# Surrogate-model predictions for possibly hypothetical materials (not first-principles results)

When Cl$_2$I$_5$Ir$_2$LaTe [R$\bar{3}$m] (at 300 K) is calculated with ML-r²SCAN+rVV10, the coherences' conductivity κ$_C$ as a percentage of total lattice thermal conductivity is 7.
When Cu$_{16}$Ge$_2$Na$_2$S$_{19}$Ta$_2$ [Cm] (at 300 K) is calculated with ML-r²SCAN, the coherences' conductivity κ$_C$ as a percentage of total lattice thermal conductivity is 19.
When BaInMnSe$_3$ [P2$_1$/m] (at 300 K) is calculated with ML-r²SCAN+rVV10, the coherences' conductivity κ$_C$ as a percentage of total lattice thermal conductivity is 21.
When Ba3Cd2CaTe6 [C2/m] (at 300 K) is calculated with ML-r²SCAN+rVV10, the coherences' conductivity κ$_C$ as a percentage of total lattice thermal conductivity is 14.
When Zn3CoAl8O16 [P-4m2] (at 300 K) is calculated with ML-r²SCAN+U, the coherences' conductivity κ$_C$ as a percentage of total lattice thermal conductivity is 3.
When As$_6$In$_2$Sr$_5$ [Pbam] (at 300 K) is calculated with ML-r²SCAN+rVV10, the coherences' conductivity κ$_C$ as a percentage of total lattice thermal conductivity is 9.
When Li$_2$Se$_2$ [P6$_3$/mmc] (at 300 K) is calculated with ML-r²SCAN, the coherences' conductivity κ$_C$ as a percentage of total lattice thermal conductivity is 13.
We ran ML-r²SCAN+U on O$_9$Ta$_2$Zn$_4$ [P$\bar{3}$c1] (at 300 K) and found that its coherences' conductivity κ$_C$ as a percentage of total lattice thermal conductivity is 22.
We ran ML-r²SCAN on CdS$_5$Sr$_2$Zn$_2$ [Pbcn] (at 300 K) and found that its coherences' conductivity κ$_C$ as a percentage of total lattice thermal conductivity is 23.
We ran ML-r²SCAN+U on CoO$_8$W$_2$Y [P$\bar{1}$] (at 300 K) and found that its coherences' conductivity κ$_C$ as a percentage of total lattice thermal conductivity is 15.
We ran ML-r²SCAN+U on SrZnCu(PO4)2 [P-1] (at 300 K) and found that its coherences' conductivity κ$_C$ as a percentage of total lattice thermal conductivity is 11.
We ran ML-r²SCAN+rVV10 on AlLiTe$_3$Zn [Cm] (at 300 K) and found that its coherences' conductivity κ$_C$ as a percentage of total lattice thermal conductivity is 1.
We ran ML-r²SCAN on BBaO$_4$Y [Pnma] (at 300 K) and found that its coherences' conductivity κ$_C$ as a percentage of total lattice thermal conductivity is 12.
We ran ML-r²SCAN on AcB$_2$BrO$_4$ [P4/mmm] (at 300 K) and found that its coherences' conductivity κ$_C$ as a percentage of total lattice thermal conductivity is 6.
We ran ML-r²SCAN on AgAlBiLiTe$_4$ [Pmc2$_1$] (at 300 K) and found that its coherences' conductivity κ$_C$ as a percentage of total lattice thermal conductivity is 9.
When ZnP4O11 [P-1] (at 300 K) is calculated with ML-r²SCAN, the coherences' conductivity κ$_C$ as a percentage of total lattice thermal conductivity is 26.